Surrogate-model predictions

Formula; Space group; System; Method; Remark; Result
4H-SiC; P63mc; interstitial iron beside nitrogen on the silicon site; estimated HSE06; shallow levels aren't counted; 0/-1 charge-state transition energy above the VBM 2.63 eV
monoclinic HfO2; P21/c; Cu_i-Li_i pair; surrogate HSE06; -; binding energy (positive if they attract) (Fermi level at mid-gap) 0.01 eV
Si; -; Ga_i [-1], diamond-cubic; estimated r2SCAN; -; hopping barrier for long-range diffusion 0.89 eV